Rough figures, taken from calculations and perturbed at random.

For reference, the approximate r2SCAN+rVV10 work per unit area to separate the interface into two free surfaces for D03 LaMg₃(111) on an antifluorite Na₂O(111) substrate (remark: this method failed a lab check: work of separation) is about 1.09 J/m^2.
Note that the approximate r2SCAN most negative segregation energy for Tl solute in Pt at 750 K is about -1.03 eV.
Evaluating the Em in the (0 1 0) plane (upper bound) for In diffusing interstitially in ordered ferroelectric Hf₀.₅Zr₀.₅O₂ (Pc, q=+1) with approximate r2SCAN gives 1.67 eV.
In this work, the energy of the highest saddle point for an impurity jump for vacancy-mediated S diffusion on the N sublattice in WC-type tantalum mononitride (P6̄m2) at the approximate r2SCAN level is 4.8 eV.
